Surrogate-model predictions

Task: estimate the ML-estimated r²SCAN+rVV10 result for BaH₂(100) with a FePd(001) overlayer (remark: this method failed a lab check: work of separation).
Answer: work of separation 2.05 J/m²

Task: estimate the ML-estimated r²SCAN+rVV10 result for CoCr₂O₄(110) with a Ge(110) overlayer.
Answer: work of separation 1.59 J/m²